Au9 Co1 Rh3 Si3 [Pmmn] | ML-HSE06 | estimated electronic band gap 0.00 eV